# Neural-network predictions for real and hypothetical materials (not calculations)

Crystal, Symmetry, System, Theory, Remark, Result
"Pnma IrSi(011) on F-43m ZnTe(110), fit 2", -, -, ML-r2SCAN+rVV10 with HSE06 band edges, this method failed a lab check, φ_Bn 1.28 eV
ZrHf4C5, I4/m, -, ML-PBEsol, -, G-modulus 190 GPa
CdCu2GeSe2S2, Fmm2, cadmium-site magnesium, ML-r2SCAN with HSE06 band edges, further charges may be stable, (1+/0) defect level above the top of the valence band 0.01 eV
R-3m Sb(01-15) on P42/mnm MgSb2O6(100), -, -, ML-r2SCAN+rVV10 with HSE06 band edges, this method failed a lab check, φ_Bn -0.07 eV
In2CsPSe2, I-4m2, -, ML-r2SCAN+rVV10, without LO-TO splitting, highest Γ-point phonon frequency 312 cm⁻¹
Rh6Sn6Ta3Ba6N5, Pmm2, -, ML-PBEsol, -, E_form -0.79 eV/atom
"Fm-3m NaI(100)/Pm-3m KMgF3(110) junction, lattice match 2", -, -, ML-r2SCAN+rVV10 with HSE06 band edges, -, valence band offset (film relative to the substrate) 4.20 eV
Pm-3m PrCd(100) on a P6322 SrTa4O11(11-20) substrate, -, -, ML-r2SCAN+rVV10 with HSE06 band edges, this method failed a lab check; 4f levels left out, φ_Bn 0.52 eV
ZnGa2O4, Imma, "Al on Zn's site, in the growth that favours it most", ML-r2SCAN with HSE06 band edges, further charges may be stable, energy of defect formation with the Fermi level at the gap centre -1.26 eV
V2Bi4O11, P-1, vanadium vacancy defect, ML-r2SCAN with HSE06 band edges, further charges may be stable, (1+/0) defect level above the top of the valence band 0.75 eV
ErOHSe, Pnnm, -, ML-r2SCAN+rVV10, -, hole mass 0.71 m0
glassy Ga0.04Ge0.13Se0.83, -, -, ML-HSE06, a learned potential made the glass, predicted gap without tail states 2.21 eV